Estimates, from a fitted model

For each compound: ML-estimated formation enthalpy [eV atom⁻¹]; ML-estimated compression modulus [GPa]; ML-estimated highest phonon frequency [cm-1]; ML-estimated thermal conductivity [W/(m K)]
Mg2Ta (Fd-3m, #227), 0.10 84 323 17.6
InCl3 (indium(III) chloride), -1.40 13.4 309 1.69
Ca(AlH4)2, -0.22 30.3 1785 5.00
Sr3P2 (strontium phosphide), -1.20 41.6 237 1.77
BiS0.83Se0.17I, -0.39 24.0 284 0.63
Hf0.95Zr0.05N0.56, -1.49 199 535 16.9
Pmm2 Ag3P, 0.03 82 250 31.8
ErBe13, -0.18 120 870 52
B5Ba2HS10, -0.98 23.5 1477 1.50
Na7AsS6, -1.09 25.3 399 1.15
Si3Sn8 (R-3c, #167), 0.03 56 336 9.3
KGd3AuS3Cl7, -2.03 34.3 394 0.80
Rb4Na3SbS6, -1.17 19.7 360 0.57
PrSi3, -0.50 83 382 16.8
As4Ba2Mg4Nb2O21, -2.50 69 997 1.91
CdP2H2F14, -2.47 15.6 1709 1.19
Cs2SnO3 (cesium stannate), -1.87 45.2 660 1.34
Al2Ir, -0.83 178 397 51
Li2S2, -1.14 31.8 518 2.45
EuYO3, -3.73 146 588 4.54
Si(AsH6)H, 0.12 7.9 2438 2.92
H7Sr2Tb, -0.63 48.0 1391 2.86
LiIBr2, -0.91 13.6 272 0.81
LiAgF2, -2.12 64 408 2.12
NbCu2, -0.03 170 250 56
PdNi2, -0.03 183 271 110
MgCuSi2, -0.12 88 399 30.7
Bi0.73V2.27O6, -2.22 92 929 1.58
CuO6, -0.06 14.9 1217 3.64
Ni5Pb3, -0.02 114 239 15.4
Y1.57In0.43O3, -3.48 151 619 6.3
LaIn7O12, -2.13 172 665 3.54